formula  method  remark  result
Ba0.5Ca0.5Sn0.5Ti0.5O3/BaTiO3 on SrTiO3(001)  an ML model of a dielectric-dependent hybrid with spin–orbit coupling  this method failed a lab check  VBO (Ba0.5Ca0.5Sn0.5Ti0.5O3 relative to BaTiO3) -0.77 eV
β-Al0.25In0.25Ga1.5O3–β-Ga0.75Al1.25O3 heterointerface on a (−201) β-In0.25Ga1.75O3 substrate  an ML model of a dielectric-dependent hybrid with spin–orbit coupling  this method failed a lab check  VBO (β-Al0.25In0.25Ga1.5O3 relative to β-Al1.25Ga0.75O3) 0.32 eV
Pb0.5Ba0.5HfO3–AgNbO3 heterointerface on a (001) BaSn0.5Ti0.5O3 substrate  an ML model of a dielectric-dependent hybrid with spin–orbit coupling  this method failed a lab check  VBO (Ba0.5Pb0.5HfO3 relative to AgNbO3) -0.20 eV
Sr0.5Pb0.5Hf0.5Sn0.5O3–KNb0.25Ta0.75O3 heterointerface on a (001) LaAl0.75Sc0.25O3 substrate  an ML model of a dielectric-dependent hybrid with spin–orbit coupling  this method failed a lab check  VBO (Sr0.5Pb0.5Hf0.5Sn0.5O3 relative to KTa0.75Nb0.25O3) 1.05 eV
β-In0.25Ga1.75O3/β-Al1.5Ga0.5O3 on β-Ga2O3(001)  an ML model of a dielectric-dependent hybrid with spin–orbit coupling  this method failed a lab check  VBO (β-In0.25Ga1.75O3 relative to β-Al1.5Ga0.5O3) 0.28 eV
β-Al0.25In0.25Ga1.5O3–β-Ga1.25Al0.75O3 heterointerface on a (010) β-In0.25Ga1.75O3 substrate  an ML model of a dielectric-dependent hybrid with spin–orbit coupling  this method failed a lab check  VBO (β-Al0.25In0.25Ga1.5O3 relative to β-Al0.75Ga1.25O3) -0.03 eV
Pb0.5Sr0.5SnO3–Ba0.5Sr0.5Zr0.25Hf0.75O3 heterointerface on a (001) PrScO3 substrate  an ML model of a dielectric-dependent hybrid with spin–orbit coupling  this method failed a lab check  VBO (Sr0.5Pb0.5SnO3 relative to Ba0.5Sr0.5Zr0.25Hf0.75O3) 0.94 eV
BaTiO3–Sr0.5Pb0.5Hf0.75Ge0.25O3 heterointerface on a (001) SrTiO3 substrate  an ML model of a dielectric-dependent hybrid with spin–orbit coupling  this method failed a lab check  VBO (BaTiO3 relative to Sr0.5Pb0.5Hf0.75Ge0.25O3) -0.57 eV
β-AlGa0.75In0.25O3–β-Al1.25In0.5Ga0.25O3 heterointerface on a (010) β-Al0.75In0.5Ga0.75O3 substrate  an ML model of a dielectric-dependent hybrid with spin–orbit coupling  this method failed a lab check  VBO (β-AlIn0.25Ga0.75O3 relative to β-Al1.25In0.5Ga0.25O3) 0.09 eV
Ba0.5Sr0.5Sn0.5Ge0.5O3–PbTiO3 heterointerface on a (001) Ba0.5Sr0.5TiO3 substrate  an ML model of a dielectric-dependent hybrid with spin–orbit coupling  this method failed a lab check  VBO (Ba0.5Sr0.5Sn0.5Ge0.5O3 relative to PbTiO3) -1.40 eV
Ba0.5Sr0.5HfO3/SrSnO3 on Ba0.5Pb0.5HfO3(001)  an ML model of a dielectric-dependent hybrid with spin–orbit coupling  this method failed a lab check  VBO (Ba0.5Sr0.5HfO3 relative to SrSnO3) 0.11 eV
β-In0.5Al0.5GaO3–β-Ga1.75Al0.25O3 heterointerface on a (001) β-Al0.25In0.5Ga1.25O3 substrate  an ML model of a dielectric-dependent hybrid with spin–orbit coupling  this method failed a lab check  VBO (β-Al0.5In0.5GaO3 relative to β-Al0.25Ga1.75O3) 0.11 eV
β-Al0.25In0.25Ga1.5O3/β-Al1.5In0.25Ga0.25O3 on β-Al0.75Ga1.25O3(001)  an ML model of a dielectric-dependent hybrid with spin–orbit coupling  this method failed a lab check  VBO (β-Al0.25In0.25Ga1.5O3 relative to β-Al1.5In0.25Ga0.25O3) 0.32 eV
β-Al0.25In0.5Ga1.25O3–β-AlGa0.5In0.5O3 heterointerface on a (010) β-AlIn0.25Ga0.75O3 substrate  an ML model of a dielectric-dependent hybrid with spin–orbit coupling  this method failed a lab check  VBO (β-Al0.25In0.5Ga1.25O3 relative to β-AlIn0.5Ga0.5O3) 0.19 eV
NaNbO3–BiInO3 heterointerface on a (001) LaScO3 substrate  an ML model of a dielectric-dependent hybrid with spin–orbit coupling  this method failed a lab check  VBO (NaNbO3 relative to BiInO3) -0.50 eV
β-Ga1.75Al0.25O3–β-Al0.75In0.5Ga0.75O3 heterointerface on a (−201) β-Al0.5In0.25Ga1.25O3 substrate  an ML model of a dielectric-dependent hybrid with spin–orbit coupling  this method failed a lab check  VBO (β-Al0.25Ga1.75O3 relative to β-Al0.75In0.5Ga0.75O3) -0.27 eV
SrSn0.25Zr0.75O3–NaSbO3 heterointerface on a (001) Ba0.5Pb0.5TiO3 substrate  an ML model of a dielectric-dependent hybrid with spin–orbit coupling  this method failed a lab check  VBO (SrZr0.75Sn0.25O3 relative to NaSbO3) 0.15 eV
β-Al1.25In0.25Ga0.5O3–β-Al0.5In0.25Ga1.25O3 heterointerface on a (−201) β-AlIn0.25Ga0.75O3 substrate  an ML model of a dielectric-dependent hybrid with spin–orbit coupling  this method failed a lab check  VBO (β-Al1.25In0.25Ga0.5O3 relative to β-Al0.5In0.25Ga1.25O3) -0.29 eV
LaInO3–Pb0.5Ba0.5SnO3 heterointerface on a (001) PbHf0.75Sn0.25O3 substrate  an ML model of a dielectric-dependent hybrid with spin–orbit coupling  this method failed a lab check  VBO (LaInO3 relative to Ba0.5Pb0.5SnO3) 0.17 eV
Sr0.5Ba0.5TiO3–Ag0.5K0.5NbO3 heterointerface on a (001) LaAl0.25In0.75O3 substrate  an ML model of a dielectric-dependent hybrid with spin–orbit coupling  this method failed a lab check  VBO (Ba0.5Sr0.5TiO3 relative to K0.5Ag0.5NbO3) -0.05 eV
Bi0.5La0.5LuO3–LaScO3 heterointerface on a (001) NdScO3 substrate  an ML model of a dielectric-dependent hybrid with spin–orbit coupling  this method failed a lab check  VBO (La0.5Bi0.5LuO3 relative to LaScO3) 0.96 eV
PbTi0.25Hf0.75O3–KNbO3 heterointerface on a (001) BaTiO3 substrate  an ML model of a dielectric-dependent hybrid with spin–orbit coupling  this method failed a lab check  VBO (PbHf0.75Ti0.25O3 relative to KNbO3) 0.83 eV
SrHf0.75Zr0.25O3–Bi0.5Y0.5ScO3 heterointerface on a (001) PrScO3 substrate  an ML model of a dielectric-dependent hybrid with spin–orbit coupling  this method failed a lab check  VBO (SrZr0.25Hf0.75O3 relative to Y0.5Bi0.5ScO3) -1.39 eV
β-Al1.25In0.5Ga0.25O3/β-Al1.25Ga0.75O3 on β-Al0.5Ga1.5O3(001)  an ML model of a dielectric-dependent hybrid with spin–orbit coupling  this method failed a lab check  VBO (β-Al1.25In0.5Ga0.25O3 relative to β-Al1.25Ga0.75O3) 0.20 eV
NaSbO3/KTa0.75Nb0.25O3 on KTa0.25Nb0.75O3(001)  an ML model of a dielectric-dependent hybrid with spin–orbit coupling  this method failed a lab check  VBO (NaSbO3 relative to KTa0.75Nb0.25O3) -0.41 eV
β-Al0.25In0.25Ga1.5O3–β-Al1.5In0.25Ga0.25O3 heterointerface on a (001) β-Al1.5In0.5O3 substrate  an ML model of a dielectric-dependent hybrid with spin–orbit coupling  this method failed a lab check  VBO (β-Al0.25In0.25Ga1.5O3 relative to β-Al1.5In0.25Ga0.25O3) 0.32 eV
β-AlGaO3–β-In0.25Al0.75GaO3 heterointerface on a (010) β-Al0.5Ga1.5O3 substrate  an ML model of a dielectric-dependent hybrid with spin–orbit coupling  this method failed a lab check  VBO (β-AlGaO3 relative to β-Al0.75In0.25GaO3) -0.04 eV
Y0.5Bi0.5ScO3/BiYO3 on LaGaO3(001)  an ML model of a dielectric-dependent hybrid with spin–orbit coupling  this method failed a lab check  VBO (Y0.5Bi0.5ScO3 relative to BiYO3) -0.18 eV
β-In0.5Al1.5O3–β-Al0.25In0.5Ga1.25O3 heterointerface on a (−201) β-Ga2O3 substrate  an ML model of a dielectric-dependent hybrid with spin–orbit coupling  this method failed a lab check  VBO (β-Al1.5In0.5O3 relative to β-Al0.25In0.5Ga1.25O3) -0.44 eV
LaLu0.5Al0.5O3–Sr0.5Ba0.5HfO3 heterointerface on a (001) KTaO3 substrate  an ML model of a dielectric-dependent hybrid with spin–orbit coupling  this method failed a lab check  VBO (LaAl0.5Lu0.5O3 relative to Ba0.5Sr0.5HfO3) 0.68 eV
SrTi0.5Zr0.5O3–BiLuO3 heterointerface on a (001) SrTiO3 substrate  an ML model of a dielectric-dependent hybrid with spin–orbit coupling  this method failed a lab check  VBO (SrZr0.5Ti0.5O3 relative to BiLuO3) -1.39 eV